Estimates for ideal, clean interfaces

At the ML-predicted r2SCAN+rVV10 level, orthorhombic Pt2Ge3(100) grown on trigonal Li2CeP2(0001) (remark: this method failed a lab check: work of separation) shows a separation work of 1.58 J m-2. At the ML-predicted r2SCAN+rVV10 level, cubic LaMg(100) grown on cubic nickel disilicide (111) shows a separation work of 2.86 J m-2. According to ML-predicted r2SCAN+rVV10, P42/nmc ZrO2(100) on P-3m1 La2O2S(0001) has a separation work of 1.82 J m-2. According to ML-predicted r2SCAN+rVV10, cubic gold(100) grown on rhombohedral bismuth telluride (0001) (remark: this method failed a lab check: work of separation) has a separation work of 0.87 J m-2. At the ML-predicted r2SCAN+rVV10 level, the zinc fluoride (100)/platinum(111) interface (remark: this method has passed no lab check, and failed one on pairs that react) shows an ideal work of separation (W_sep) of 0.5 J m-2. At the ML-predicted r2SCAN+rVV10 level, the niobium disilicide (0001)/beryllium(0001) interface (remark: this method has passed no lab check, and failed one on pairs that react) shows an ideal work of separation (W_sep) of 3.01 J m-2. At the ML-predicted r2SCAN+rVV10 level, hexagonal rhenium(0001) grown on cubic lead fluoride (111) (remark: this method failed a lab check: work of separation) shows a separation work of 0.85 J m-2. At the ML-predicted r2SCAN+rVV10 level, cubic lanthanum(111) grown on hexagonal zirconium(10-10) shows a separation work of 2.55 J m-2. According to ML-predicted r2SCAN+rVV10, cubic ZrMo2(111) grown on tetragonal ruthenium dioxide (110) has a separation work of 4.91 J m-2. At the ML-predicted r2SCAN+rVV10 level, P4/nmm LaCuOS(001) on F-43m GaAs(100) shows a separation work of 1.57 J m-2. According to ML-predicted r2SCAN+rVV10, orthorhombic CaNb2O4(010) grown on orthorhombic magnesium niobate (100) has a separation work of 3.12 J m-2. According to ML-predicted r2SCAN+rVV10, I4/mmm TiAl3(101) on C2/c LuNbO4(110) (remark: this method failed a lab check: work of separation) has a separation work of 1.36 J m-2. At the ML-predicted r2SCAN+rVV10 level, hexagonal yttrium diboride (10-10) grown on rhombohedral yttrium oxyfluoride (01-12) (remark: this method failed a lab check: work of separation) shows a separation work of 2.23 J m-2. According to ML-predicted r2SCAN+rVV10, cubic lithium bromide (110) grown on orthorhombic AlO2H(100) has a separation work of 0.24 J m-2. At the ML-predicted r2SCAN+rVV10 level, hexagonal NbAu2(10-10) grown on orthorhombic magnesium dititanate (001) (remark: this method failed a lab check: work of separation) shows a separation work of 2.71 J m-2. According to ML-predicted r2SCAN+rVV10, Fm-3m ThP(100) on Pm-3m RbGeI3(100) (remark: this method failed a lab check: work of separation) has a separation work of 0.68 J m-2. According to ML-predicted r2SCAN+rVV10, cubic HfRu(100) grown on cubic lithium(110) has a separation work of 2.61 J m-2. According to ML-predicted r2SCAN+rVV10, orthorhombic Cs2Se3(010) grown on cubic strontium titanate (100) has a separation work of 0.56 J m-2. According to ML-predicted r2SCAN+rVV10, I-42m Cu2CdSiTe4(001) on P4/nmm SrTiN2(001) has a separation work of 0.71 J m-2. According to ML-predicted r2SCAN+rVV10, P6/mmm FeSn(20-21) on I4/m Zr5Te4(110) has a separation work of 1.13 J m-2. At the ML-predicted r2SCAN+rVV10 level, Imma Zn2SnO4(010) [spinel (110)] on R3m GeTe(11-20) shows a separation work of 1.46 J m-2. At the ML-predicted r2SCAN+rVV10 level, cubic lithium selenide (110) grown on orthorhombic Sr3Sn2O7(100) shows a separation work of 0.76 J m-2. According to ML-predicted r2SCAN+rVV10, orthorhombic hafnium pentatelluride (010) grown on rhombohedral KDyS2(0001) (remark: this method failed a lab check: work of separation) has a separation work of 0.38 J m-2. According to ML-predicted r2SCAN+rVV10, the tin dioxide (101)/ruthenium(0001) interface (remark: this method failed a lab check: a work of adhesion's change between two substrates) has an ideal work of separation (W_sep) of 2.51 J m-2. At the ML-predicted r2SCAN+rVV10 level, Pm-3m TmAu(110) on Pm-3m Pd3Sn(110) shows a separation work of 3.32 J m-2. According to ML-predicted r2SCAN+rVV10, Fm-3m CoSi2(111) on Pm-3m LiTl(111) has a separation work of 1.67 J m-2. At the ML-predicted r2SCAN+rVV10 level, P42/mnm IrO2(100) on Fm-3m K2O(111) (remark: this method failed a lab check: work of separation) shows a separation work of 1.08 J m-2. At the ML-predicted r2SCAN+rVV10 level, cubic lithium(100) grown on tetragonal zinc diphosphide (001) (remark: this method failed a lab check: work of separation) shows a separation work of 1.64 J m-2. At the ML-predicted r2SCAN+rVV10 level, tetragonal rubidium tetrafluoroaluminate (100) grown on orthorhombic strontium hydride (001) shows a separation work of 0.73 J m-2. According to ML-predicted r2SCAN+rVV10, cubic silver(110) grown on cubic triiron aluminide (100) has a separation work of 2.65 J m-2. At the ML-predicted r2SCAN+rVV10 level, cubic TbMg(110) grown on orthorhombic cobalt sulfarsenide (010) (remark: this method failed a lab check: work of separation) shows a separation work of 2.73 J m-2. According to ML-predicted r2SCAN+rVV10, orthorhombic titanium digermanide (010) grown on cubic boron nitride (100) (remark: this method failed a lab check: work of separation) has a separation work of 2.37 J m-2.